crystal & symmetry & case & functional & remark & result \\
\hline
CuAu(101) on PbF2(110) (fluorite structure) & - & - & ML-r2SCAN+rVV10 with HSE06 band edges & - & n-type SBH 2.6 eV \\
C$_2$La$_6$N(20-1) slab & C2/m & - & ML-r2SCAN meta-GGA & - & E$_{vac}$ − E$_F$ 3.2 eV \\
Ni$_{11}$Si$_{16}$TiZr$_7$(0001) slab & P3$_1$12 & - & ML-RPBE & - & *COOH adsorption energy ΔE from RPBE -0.9 eV \\
1T-TaSe$_2$–1L-InSe interface & - & - & ML-r2SCAN+rVV10 with HSE06 band edges & this method failed a lab check & n-type SBH 0.8 eV \\
NaO$_{12}$RbSe$_4$Sm$_2$ & P2$_1$/c & - & ML-HSE06 hybrid DFT & 4f levels left out & predicted band-gap energy 5.5 eV \\
monolayer GeS on Re(0001) & - & - & ML-r2SCAN+rVV10 & - & work per unit area to rigidly separate the interface 2.7 J/m² \\
Na$_2$SnTe$_4$ & P2$_1$/c & hydrogen at an interstitial site & ML-r2SCAN+rVV10 with HSE06 band edges & further charges may be stable & (1+/0) thermodynamic transition level above the valence band edge 0.8 eV \\
SrPd$_5$ (10-10)/sodium yttrium sulfide (0001), lattice match 2 & - & - & ML-r2SCAN+rVV10 & this method failed a lab check & ideal work of separation (W$_{sep}$) 1.2 J/m² \\